Crystal; Symmetry; Method; Absorption of a small sphere in water (700 to 1350 nm) [μm²/μm³]
Tb2Ge2BiPt; Pnma; ML-r2SCAN meta-GGA; 5.0
Ca9Sc2Zn2Ga4Ir4; P-31m; ML-r2SCAN meta-GGA; 6.9
Hf2CAs; P6_3/mmc; ML-r2SCAN meta-GGA; 7.7
NaHf3Si6Pd10; Pm; ML-r2SCAN meta-GGA; 4.9
UCd8AgSn3Pd; P2_1/m; ML-r2SCAN meta-GGA; 3.4
CaCr12B6; Cmc21; ML-r2SCAN meta-GGA; 3.8
HfMg2Au; P4mm; ML-r2SCAN meta-GGA; 5.3
PrZr3Zn5Ir21; Fm-3m; ML-r2SCAN meta-GGA; 3.2
RhCuAuGa; Pmmm; ML-r2SCAN meta-GGA; 4.7
SrPd3Ga9; C2/m; ML-r2SCAN meta-GGA; 3.0
Hf3Ta2C5; P3m1; ML-r2SCAN meta-GGA; 9
LaMg4; P4/mbm; ML-r2SCAN meta-GGA; 3.8
Sr4CaAg2; P2_1/m; ML-r2SCAN meta-GGA; 6.5
Nd4Cu3Sb8; I-42m; ML-r2SCAN meta-GGA; 7.4
SrRh2Zn2; I4/mmm; ML-r2SCAN meta-GGA; 5.4
Hf2FeGa2; P4/mbm; ML-r2SCAN meta-GGA; 5.5